Values estimated by a neural network for known or invented materials.

With ML-r2SCAN+rVV10, we obtain for Cs7Ga3Bi3Sb2H5 (P-1) an electron effective mass m* of 0.36 m_0.

With ML-r²SCAN, we obtain for the (001) surface plane of ScMoN3 (P2_1/m, #11) (from the bulk band edges) an IP of 6.45 eV.

Calculations on ScRh5In4 (P4/nmm, #129) with ML-r²SCAN yield a predicted E_gap of 0.00 eV.

Calculations on the (10-10) surface plane of Y3ZnInS7 (P6_3, #173) (from the bulk band edges) with ML-r²SCAN yield an IP of 6.09 eV.

With ML-r2SCAN+rVV10 with HSE06 band edges, we obtain for Sb on the Ge site (Sb(Ge)) in ordered GeSe0.875S0.125 (P-1, #2) (optimal growth conditions for forming the defect) (remark: further charges may be stable) a defect formation enthalpy with the Fermi energy at midgap of 0.70 eV.

With ML-r²SCAN, we obtain for amorphous As oxide (remark: a learned potential made the glass) a predicted band gap (tail states included) of 3.18 eV.

With an ML model of a dielectric-dependent hybrid+SOC, we obtain for the PbSn0.75Ti0.25O3/SrSnO3 interface, (001) orientation, at the in-plane lattice constant of PrScO3 (remark: this method failed a lab check) an Ev(PbSn0.75Ti0.25O3) - Ev(SrSnO3) of 1.24 eV.

Calculations on YGe (010) deposited on PrNbO4 (010) with ML-r2SCAN+rVV10 with HSE06 band edges (remark: this method failed a lab check; 4f levels left out) yield an n-type barrier height of 0.49 eV.

With ML-r²SCAN, we obtain for amorphous HfSrTiOx (Hf:Sr:Ti = 56:26:18) (remark: a learned potential made the glass) a static dielectric constant ε0 of 17.5.

Calculations on a SnO (001)/CuGaS2 (110) heterostructure with ML-r2SCAN+rVV10 with HSE06 band edges yield an Ev(SnO) - Ev(CuGaS2) of 0.60 eV.

Calculations on the (221) surface plane of MnSn3 (Pm-3m, #221) with ML-r²SCAN yield a work function of 4.14 eV.

With ML-r2SCAN with hybrid band edges, we obtain for amorphous Be0.7Hf0.3O1.3 in contact with GaN (remark: a learned potential made the glass; this method failed a lab check) a conduction band offset (Be0.7Hf0.3O1.3 relative to GaN) of 2.47 eV.